Properties predicted by machine learning.

ML-r²SCAN+rVV10 with HSE06 band edges run on iron(110)/lanthanum indate (100) interface finished: electron barrier = 1.01 eV